Estimates, from a fitted model

# ML-estimated thermal conductivity [W m⁻¹ K⁻¹]; ML-estimated enthalpy of formation [eV/at.]; ML-estimated linear coefficient of thermal expansion [×10⁻⁶ K⁻¹]; ML-estimated bulk modulus K [GPa]; ML-estimated mean atomic volume [Å³]
Cs0.4K0.6I is 1.1 -1.73 43.1 11 47.9
BiCdK is 1.3 -0.36 26.5 22 34.8
AsSe5 is 1.1 -0.02 26.2 13 27.4
Cs4Si5As8Se24 is 0.61 -0.53 22.1 17 29.0
CdEuSi is 2.2 -0.54 16.1 50 24.6
BiInTe0.25Se0.75 is 0.9 -0.34 16.3 32 30.5
PTl3S3 is 0.45 -0.39 23.7 21 26.1
Na3La2TaGe4O15 is 1.4 -2.58 10.6 90 13.86
Ga2Se6SnSr is 0.65 -0.98 11.4 35 26.9
CeCuF2S is 1.8 -2.81 14.9 90 15.73
BeNaP is 15 -0.57 19.1 49 17.20
Y0.99Sc0.01PO4 is 10 -3.41 5.9 150 11.93
Ca4F14Zn3 is 2.6 -3.56 14.4 73 12.84
Al0.7B0.3N is 20 -1.46 4.3 230 9.33
WO(V2O7) is 3.6 -2.22 9.4 79 13.19
HfNiSb is 11 -0.67 10.9 130 17.40